Surrogate-model predictions

When La(111)/Ni2B(112) is calculated with ML-estimated r²SCAN+rVV10 (remark: this method has passed no lab check, and failed one on pairs that react), the interface separation energy is 3.6 J/m².
When Rb2Se(110) covered by Co2MnSi(110) is calculated with ML-estimated r²SCAN+rVV10 (remark: this method failed a lab check: work of separation), the work of separation per unit area is 1 J/m².
We ran ML-estimated r²SCAN+rVV10 on GaP(111)B covered by CuS(0001) (remark: this method failed a lab check: work of separation) and found that its work of separation per unit area is 1.6 J/m².
When I41md TaP(001) on Pca21 ZrO2(100) is calculated with ML-estimated r²SCAN+rVV10 (remark: this method failed a lab check: work of separation), the work of separation per unit area is 2.9 J/m².